Q: What does ML-r²SCAN give for amorphous 58.7Y₂O₃·41.3TiO₂ (remark: a learned potential made the glass)?
A: The static dielectric constant is 20.5.

Task: estimate the ML-r²SCAN result for amorphous P59Zr41 oxide (remark: a learned potential made the glass).
Answer: static dielectric constant 9.1